Surrogate-model predictions for real and hypothetical materials (not simulated directly)

At the ML-r²SCAN+rVV10 level, amorphous As-S-P-Sb (29 at.% S, 13 at.% P and 11 at.% Sb, balance As) (remark: a learned potential made the glass) shows a Young's modulus of 24.1 GPa.

At the ML-r²SCAN+rVV10 level, amorphous AlSiHfON (25.7 at.% Al, 14.3 at.% Si, 2.1 at.% Hf, 31.3 at.% O and 26.7 at.% N) (remark: a learned potential made the glass) shows a Young's modulus of 182 GPa.